Predictions of a model fitted to DFT for known or invented materials (not simulated directly)

Compound	Symmetry	System	Functional	Remark	VBM depth below vacuum [eV]
CeTlKBr6(100) surface	P4_2nm	from the bulk band edges	ML-HSE	-	7.24
ThHgO3(10-14) surface	R-3c	from the bulk band edges	ML-r²SCAN	-	6.00
Bi2O6Te(011) surface	Ccce	from the bulk band edges	ML-HSE	-	7.28
Ga5As3S3	Cm	(100) surface, from the bulk band edges	ML-r²SCAN+rVV10	-	5.67
TaCu3Te4(100) surface	P-43m	from the bulk band edges	ML-r²SCAN+rVV10	-	4.50
Sr2Sb2Se5(100) surface	Pnma	from the bulk band edges	ML-r²SCAN	-	5.03
Zr(CO3)(OH)2(001) surface	P2_1	from the bulk band edges	ML-r²SCAN+rVV10	-	8.32
Ag2Mg2Ba3Sb4(10-12) surface	P-3m1	from the bulk band edges	ML-r²SCAN+rVV10	-	3.44
Sr4MgSi2N6	Fddd	(010) surface, from the bulk band edges	ML-r²SCAN	-	2.29
SrSe(110) surface	Fm-3m	from the bulk band edges	ML-r²SCAN+rVV10	-	4.85
Rh2MnNa2S6(20-1) surface	C2/m	from the bulk band edges	ML-HSE	-	5.36
Na16Ta2OP8	R-3	(10-14) surface, from the bulk band edges	ML-HSE	-	3.25
Na11Li6Al3Zn8F42	P1	(1-10) surface, from the bulk band edges	ML-r²SCAN	-	7.54
Ta5Nd3La2O20(30-2) surface	P2_1	from the bulk band edges	ML-r²SCAN	4f levels left out	6.71
Fe4Ti3O12	C2/m	(10-1) surface, from the bulk band edges	ML-r²SCAN+U	-	6.89
Ga2MgO4(111) surface	Fd-3m	from the bulk band edges	ML-HSE	-	5.51
MgSe(11-20) surface	R3m	from the bulk band edges	ML-HSE	-	6.90
ordered Ge0.25Si0.75O2(010) surface	Cc	from the bulk band edges	ML-HSE	-	9.61
CdBaAsF(102) surface	P4/nmm	from the bulk band edges	ML-HSE	-	3.81
InCuSr2O3S(110) surface	P4/nmm	from the bulk band edges	ML-r²SCAN	-	3.74
SnSr2Se4(120) surface	Ama2	from the bulk band edges	ML-HSE	-	6.06
HfAg2Te3(20-1) surface	C2/m	from the bulk band edges	ML-r²SCAN	-	5.04
Ta3Lu3DyPO16(101) surface	P2_1	from the bulk band edges	ML-r²SCAN	4f levels left out	7.41
Lu2O4(11-1) surface	C2/m	from the bulk band edges	ML-HSE	-	6.74